Ti2MoS4 (C2/m)
functional: ML-r2SCAN
cohesive energy per atom: 5.20 eV per atom

Ag5Cu3F12 (P-62m)
functional: ML-r2SCAN
cohesive energy per atom: 3.31 eV per atom

SrCa2YSe4 (P2)
functional: ML-r²SCAN+rVV10
cohesive energy per atom: 4.93 eV per atom

BaSb3Pd2 (C2/m)
functional: ML-r²SCAN+rVV10
cohesive energy per atom: 3.89 eV per atom

CuSiSe (Pnma)
functional: ML-r²SCAN+rVV10
cohesive energy per atom: 4.02 eV per atom

YTiSn (P4/nmm)
functional: ML-r2SCAN
cohesive energy per atom: 4.65 eV per atom

Cs2VTe3 (Cmcm)
functional: ML-r2SCAN
cohesive energy per atom: 3.10 eV per atom

V4WO5 (I4)
functional: ML-r2SCAN
cohesive energy per atom: 6.12 eV per atom